Predictions of a model fitted to DFT for materials that may not exist (not simulated directly)

ML-r2SCAN+rVV10 predicts that Br2 Cd1 F2 I5 Rb6 in #160 has a predicted minimum direct band gap with spin-orbit coupling of 0.83 eV.